Neural-network predictions for real and hypothetical materials.

* Fm-3m Al(111) on P63/m Sr3GaN3(0001): ML-r2SCAN+rVV10 with HSE06 band edges (remark: this method failed a lab check) electron barrier -0.55 eV
* NiAl(110)/C-terminated antiperovskite-type Ti₃AlC(001) interface: ML-r2SCAN+rVV10 (remark: this method failed a lab check) work of separation 3.04 J/m²
* a-La–Si–Al–O (17.6 at.% La, 17.2 at.% Si, 1.8 at.% Al and 63.4 at.% O): ML-r²SCAN (remark: a learned potential made the glass) formation energy -3.37 eV/atom
* Ni₃In₂Te₂ (R3̄m, rhombohedral), (011̄5) surface plane: ML-r²SCAN surface energy 0.60 J/m2
* BaAl₂TeO₆ (C2/c, monoclinic): ML-r²SCAN hole mass 5.9 m_e
* monoclinic HfSe₃(001)/γ-Li₃PO₄(101): ML-r2SCAN+rVV10 (remark: this method failed a lab check) work of separation 0.27 J/m²
* Sn₅Te₅S₈O₁₂F₁₀ (Pbcn, orthorhombic): ML-r2SCAN+rVV10 formation energy -1.45 eV/atom
* interface of YAlO₃ with Ba₀.₅Sr₀.₅TiO₃, (001) orientation, at the in-plane lattice constant of Ba₀.₅Sr₀.₅ZrO₃: an ML model of a dielectric-dependent hybrid + SOC (remark: this method failed a lab check) electron barrier from the first layer into the second -2.68 eV
* Pb(111)/lithium niobate-type LiTaO₃(101̄0) interface: ML-r2SCAN+rVV10 with HSE06 band edges electron barrier 1.11 eV
* Ti4InBi2C4 (Pbam), (111) surface: an ML model of the study of adsorption in HSE06 (starting from r2SCAN's structures) adsorption energy of H by HSE06 -0.46 eV
* a-AlAgGe (atomic ratio Al:Ag:Ge = 31:8:61): ML-r2SCAN+rVV10 (remark: a learned potential made the glass) Young's modulus 88 GPa
* K₃Rb₂AlGe₂S₈ (P1̄, triclinic): ML-r²SCAN formation energy -1.20 eV/atom
* V(110)/FeB-type TiB(210) interface: ML-r2SCAN+rVV10 (remark: this method failed a lab check) work of separation 4.87 J/m²
* Li₄Pb₃Ni₃Nb₂O₁₆ (P1, triclinic): ML-r2SCAN+U and HSE06 electronic permittivity 4.77
* cubic LiBr(100)/pyroxene-type BiGaO₃(001): ML-r2SCAN+rVV10 (remark: this method failed a lab check) work of separation 0.64 J/m²
* a-Si–Ta–La–O–N (29.6 at.% Si, 4.3 at.% Ta, 2.2 at.% La, 45.4 at.% O and 18.5 at.% N): ML-HSE06 (remark: a learned potential made the glass) predicted gap with tail states 3.67 eV